Machine-learning estimates, not calculations

With ML-r2SCAN+rVV10, we obtain for LaRh₂(111) grown on YCu₅(112̄1) a work of separation of 2.78 J m-2.
Calculations on Ta₅Ge₃(110) grown on Mo(110) with ML-r2SCAN+rVV10 yield a work of separation of 5.23 J m-2.